Nd₂CdO₄ in No. 139
functional: ML-r2SCAN+U
bulk modulus: 138 GPa

BiSiTaO6 in P21/c
functional: ML-r²SCAN
bulk modulus: 122 GPa